Estimated by a model fitted to DFT

{"formula": "4H-silicon carbide", "case": "Ba-Ga pair (Ba_C–Ga_Si)", "xc": "ML-HSE06", "remark": "shallow levels aren't counted", "double donor level (2+/1+) above Ev [eV]": 0.11}
{"formula": "HfO₂ (hafnia)", "sg": "Pca2₁", "case": "Lu-Ta pair (Lu_Hf–Ta_Hf)", "xc": "ML-predicted HSE06", "E_bind (energy cost of separating the pair) for neutral defects [eV]": 4.35}
{"formula": "diamond cubic silicon", "sg": "Fd3̄m", "case": "Au-Cl pair (Au_Si–Clᵢ)", "xc": "ML-HSE06", "remark": "shallow levels aren't counted", "double donor level (2+/1+) above Ev [eV]": 0.01}
{"formula": "rutile SnO2", "sg": "P42/mnm", "case": "Cl on O's site next to Ga on Sn's site", "xc": "ML-HSE06", "E_bind (energy cost of separating the pair) for Cl_O¹⁺ + Ga_Sn¹⁻ → (Cl_O-Ga_Sn)⁰ [eV]": 1.12}
{"formula": "baddeleyite (zirconium dioxide)", "case": "Ba-Sb pair (Ba_Zr–Sb_Zr)", "xc": "ML-estimated HSE06", "remark": "shallow levels aren't counted", "double donor level (2+/1+) below Ec [eV]": 4.7}
{"formula": "zinc-blende indium(III) phosphide", "case": "interstitial Hf diffusion, q = 0", "xc": "surrogate r²SCAN", "migration barrier [eV]": 1.35}
{"formula": "hexagonal lanthana", "case": "Sr-Ni pair (Sr_La–Niᵢ)", "xc": "estimated HSE06", "E_bind (energy cost of separating the pair) for Sr_La¹⁻ + Niᵢ⁰ → (Sr_La-Niᵢ)¹⁻ [eV]": 0.25}
{"formula": "alpha-quartz silicon dioxide", "sg": "P3₂21", "case": "P-Na pair (P_Si–Naᵢ)", "xc": "estimated HSE06", "E_bind (energy cost of separating the pair) for EF at the CBM [eV]": 0.53}
{"formula": "α-aluminum oxide", "sg": "R3̄c", "case": "Ca-Nb pair (Ca_Al–Nb_Al)", "xc": "ML-HSE06", "remark": "shallow levels aren't counted", "acceptor level (0/1−) below Ec [eV]": 2.61}
{"formula": "zinc-blende gallium(III) arsenide", "case": "diffusion of the C_As-v_As complex, q = -2", "xc": "ML-HSE06", "migration barrier [eV]": 2.56}
{"formula": "α-gallium(III) nitride", "case": "Cl-Zn pair (Cl_N–Zn_Ga)", "xc": "ML-HSE06", "E_bind (energy cost of separating the pair) for Cl_N²⁺ + Zn_Ga¹⁻ → (Cl_N-Zn_Ga)¹⁺ [eV]": 1.54}
{"formula": "wurtzite AlN", "sg": "P63mc", "case": "Re on Al's site next to S on N's site", "xc": "estimated HSE06", "E_bind (energy cost of separating the pair) for neutral defects [eV]": 2.06}